{"formula": "Sn3Hf in contact with amorphous SiO2", "xc": "ML-r2SCAN", "remark": "a learned potential made the glass", "unrelaxed W_sep [J/m2]": 0.1}
{"formula": "CdMo in contact with amorphous HfSiO4", "xc": "ML-r2SCAN", "remark": "a learned potential made the glass", "unrelaxed W_sep [J/m2]": 0.4}
{"formula": "PtSc in contact with amorphous Al2O3, interfacial oxygen 7 nm⁻²", "xc": "ML-r2SCAN", "remark": "a learned potential made the glass", "unrelaxed W_sep [J/m2]": 3.3}
{"formula": "Sb3Co in contact with amorphous Al2O3", "xc": "ML-r2SCAN", "remark": "a learned potential made the glass", "unrelaxed W_sep [J/m2]": 0.2}
{"formula": "Zr3Sn on amorphous Al2O3 with 7 O/nm² between them", "xc": "ML-r2SCAN", "remark": "a learned potential made the glass", "unrelaxed W_sep [J/m2]": 2.5}
{"formula": "crystalline Hf3TiC4 in contact with amorphous HfO2", "xc": "ML-r2SCAN", "remark": "a learned potential made the glass", "unrelaxed W_sep [J/m2]": 1.9}
{"formula": "largely disordered Ti3Ni in contact with amorphous ZrO2", "xc": "ML-r2SCAN", "remark": "a learned potential made the glass", "unrelaxed W_sep [J/m2]": 4.7}
{"formula": "largely disordered WY in contact with amorphous Al2O3, interfacial oxygen 4.5 nm⁻²", "xc": "ML-r2SCAN", "remark": "a learned potential made the glass", "unrelaxed W_sep [J/m2]": 3.5}